{"compound": "In₂Sn₃Si₂", "space_group": "P1̄, no. 2", "method": "ML-DFT (r2SCAN)", "predicted energy band gap [eV]": 0.00}
{"compound": "film of cubic CsPbCl₃(110) on monoclinic LaTaO₄(100)", "method": "ML-r2SCAN+rVV10 with HSE06 band edges", "valence band discontinuity ΔE_v (positive if higher in the film) [eV]": 2.44}
{"compound": "Ir₆Al₂B", "space_group": "I4/m, no. 87", "method": "ML-r2SCAN+rVV10", "shear modulus [GPa]": 121}
{"compound": "Pt2SnS6", "space_group": "C2/m", "system": "B on Sn's site", "method": "ML-hybrid DFT (HSE06)", "remark": "further charges may be stable", "(0/-) CTL above the VBM [eV]": 0.58}
{"compound": "Ba4SnAs5Pd16", "space_group": "P-1", "method": "ML-DFT (r2SCAN)", "shear modulus [GPa]": 25.2}
{"compound": "BaAlZn₂Cu₂", "space_group": "P3̄, no. 147", "method": "ML-DFT (r2SCAN)", "bulk modulus B_0 [GPa]": 56}
{"compound": "Mg₄ZrTa₂Hg₂O₁₃", "space_group": "P2, no. 3", "system": "N substitutional on O, under the most favorable growth conditions for the defect", "method": "ML-r2SCAN with HSE06 band edges", "remark": "further charges may be stable", "E_form (E_F at midgap) [eV]": 4.48}
{"compound": "cesium trifluoride", "space_group": "I4̄3m, no. 217", "system": "at a temperature of 300 K", "method": "ML-DFT (r2SCAN)", "isotopically pure lattice thermal conductivity [W m-1 K-1]": 0.99}
{"compound": "(W,B)O_x-inserted amorphous SiO₂/HfO₂ (inserted cations: 75% W, 25% B)", "method": "ML-DFT (r2SCAN)", "remark": "a learned potential made the glass; this method failed a lab check; the HfO2 is largely crystalline", "threshold voltage shift ΔV_th [V]": -0.209}
{"compound": "(Ac,Sc)O_x-inserted amorphous SiO₂/HfO₂ (inserted cations: 50% Ac, 50% Sc)", "method": "ML-DFT (r2SCAN)", "remark": "a learned potential made the glass; this method failed a lab check; the HfO2 is largely crystalline", "threshold voltage shift ΔV_th [V]": -0.413}
{"compound": "Ag3Pt4F19", "space_group": "P-1", "method": "ML-DFT (r2SCAN)", "electron band mass [m0]": 4.4}
{"compound": "Zr₂Rh₂Zn", "space_group": "Immm, no. 71", "method": "ML-DFT (r2SCAN)", "predicted energy band gap [eV]": 0.00}
{"compound": "amorphous Y₃₃Ti₅.₈O₆₁.₂", "method": "ML-DFT (r2SCAN)", "remark": "a learned potential made the glass", "low-frequency dielectric constant": 19.6}
{"compound": "LaSn₃ in contact with β-Ga₂O₃(010)", "method": "ML-r2SCAN with HSE06 band edges", "remark": "this method failed a lab check", "n-type Schottky barrier [eV]": 0.34}
{"compound": "carbon", "space_group": "C2/m, no. 12", "system": "dilute Ga dopant", "method": "ML-r2SCAN+rVV10", "ΔH_sol (elemental solute reference) [eV]": 6.69}
{"compound": "film of hexagonal WSe₂(0001) on tetragonal Ga₂AsP(100) [zincblende (110)]", "method": "ML-r2SCAN+rVV10 with HSE06 band edges", "valence band discontinuity ΔE_v (positive if higher in the film) [eV]": 0.15}
{"compound": "ordered Na₀.₅KLi₀.₅CuSi", "space_group": "Cmcm, no. 63", "method": "ML-DFT (r2SCAN)", "predicted energy band gap [eV]": 0.00}
{"compound": "zinc nitrate", "space_group": "Pbca, no. 61", "method": "ML-r2SCAN+U+rVV10", "shear modulus [GPa]": 18.2}
{"compound": "Ca₂CuGa₃Al₄", "space_group": "P4̄m2, no. 115", "method": "ML-DFT (r2SCAN)", "bulk modulus B_0 [GPa]": 68}
{"compound": "Tm4HfN5", "space_group": "I4/m", "system": "(110) surface", "method": "ML-DFT (r2SCAN)", "surface formation energy [J/m2]": 1.72}
{"compound": "SrSn₃O₄", "space_group": "P6̄2c, no. 190", "system": "(101̄0) facet", "method": "ML-DFT (r2SCAN)", "valence band maximum below the vacuum level [eV]": 5.11}
{"compound": "Cs₆Y₃Zn₄Fe₄", "space_group": "I4̄3m, no. 217", "system": "(310) facet", "method": "ML-RPBE", "DFT-RPBE adsorption energy E_ads of H [eV]": -0.41}
{"compound": "Hg₂BeTe₃", "space_group": "Cmc2₁, no. 36", "system": "Pd substitutional on Hg", "method": "ML-r2SCAN+rVV10 with HSE06 band edges", "remark": "further charges may be stable", "(0/-) CTL above the VBM [eV]": 0.48}
{"compound": "In₃SnTe₄", "space_group": "I4/mmm, no. 139", "method": "ML-r2SCAN+rVV10", "unscreened plasma frequency [eV]": 4.77}
{"compound": "Sb", "space_group": "R-3m", "system": "dilute N solute", "method": "ML-r2SCAN+rVV10", "ΔH_sol (elemental solute reference) [eV]": 2.53}
{"compound": "oxygen in tantalum at 600 K", "method": "ML-DFT (r2SCAN)", "ΔG_seg (bulk → GB) [eV]": -1.38}
{"compound": "RuO₂(110)/ML PtS₂", "method": "ML-r2SCAN+rVV10 with HSE06 band edges", "remark": "this method failed a lab check", "n-type Schottky barrier [eV]": 1.32}
{"compound": "GeS2", "space_group": "Fdd2", "system": "Zn on Ge's site", "method": "ML-DD-RSH-CAM", "remark": "further charges may be stable", "(0/-) CTL above the VBM [eV]": 1.82}
{"compound": "Rh(001)/calcite-type MgCO₃(101̄4)", "method": "ML-r2SCAN+rVV10", "remark": "this method failed a lab check", "work of separation [J/m2]": 0.74}
{"compound": "K4P2S6·4H2O", "space_group": "P21/c", "method": "ML-DFT (r2SCAN)", "high-frequency dielectric constant ε_∞ (r2SCAN)": 3.11}
{"compound": "Sb(0001)/ML MoS₂", "method": "ML-r2SCAN+rVV10", "unrelaxed work of separation W_sep [J/m2]": 0.26}
{"compound": "Ga₀.₃₁₂₅In₀.₆₈₇₅P/In₀.₁₂₅Al₀.₁₂₅Ga₀.₇₅As heterojunction on GaAs(001)", "method": "ML-HSE06 + spin-orbit coupling", "remark": "this method failed a lab check", "conduction band discontinuity ΔE_c (positive if higher in the second layer) [eV]": -0.01}